{"compound": "actinium yttrium oxide AcY₃O₆", "space_group": "C2, no. 5", "system": "neutral V_Ac center, Ac-rich conditions", "method": "ML-DFT-r2SCAN", "energy of formation [eV]": 12.74}
{"compound": "amorphous SiO2/HfO2 with an oxide layer of 75% Cs and 25% Rb", "method": "ML-DFT-r2SCAN", "remark": "a learned potential made the glass; this method failed a lab check; the HfO2 is largely crystalline", "ΔV_th [V]": -2.193}
{"compound": "interface between crystalline Mo₃Ni and amorphous SiO₂", "method": "ML-DFT-r2SCAN", "remark": "a learned potential made the glass", "unrelaxed work of separation [J m-2]": 1.56}
{"compound": "amorphous N58In26Al16 oxide", "method": "ML-r2SCAN+rVV10", "remark": "a learned potential made the glass", "energy of formation [eV atom⁻¹]": -1.68}
{"compound": "cubic Ca(100)/rhombohedral RbYS₂(0001) stack", "method": "ML-r2SCAN+rVV10", "remark": "this method failed a lab check", "work of separation per unit area [J m-2]": 0.12}
{"compound": "amorphous Zn₀.₄₆In₀.₄₅Hf₀.₀₉O₁.₃₂", "method": "ML-r2SCAN+rVV10", "remark": "a learned potential made the glass", "elastic modulus [GPa]": 105}
{"compound": "strontium magnesium titanium oxide SrMg₃Ti₂O₈", "space_group": "Pnma, no. 62", "method": "ML-DFT-HSE06", "predicted bandgap energy [eV]": 5.81}
{"compound": "SiIF₃", "space_group": "P2₁, no. 4", "system": "(20-1) face", "method": "ML-r2SCAN+rVV10", "γ_surf [J m-2]": 0.11}
{"compound": "amorphous Sc₀.₈Ba₀.₂O₁.₄ deposited on InP", "method": "ML-r2SCAN with hybrid band edges", "remark": "a learned potential made the glass; this method failed a lab check", "electron barrier height [eV]": 2.61}
{"compound": "Li₂Ge₂S₅", "space_group": "Imm2, no. 44", "method": "ML-r2SCAN+rVV10", "bulk elastic modulus [GPa]": 32.7}
{"compound": "Cs4K3LiAg4P4", "space_group": "P312", "system": "K and Ag on each other's sites, charge: 0", "method": "ML-DFT-r2SCAN", "swap energy ΔE_swap for two nearby atoms [eV]": 1.27}
{"compound": "calcium tin telluride CaSn₂Te₃", "space_group": "I4/mmm, no. 139", "method": "ML-r2SCAN and r2SCAN+rVV10", "low-frequency dielectric constant": 152}